These calculated values have been blurred a little, so none is exact

1. beta-gallium(III) oxide [C2/m, #12], Hf$_\text{Ga}$-O$_\text{i}$ associate: approximate HSE06 E$_{bind}$ ((Hf$_\text{Ga}$–O$_\text{i}$)$^{2+}$ formed from Hf$_\text{Ga}^{+}$ + O$_\text{i}^{+}$, energy released on pairing) -0.35 eV